Within ML-r²SCAN, CaScZn6S (#82) is found to have an E_form of -0.5 eV/atom.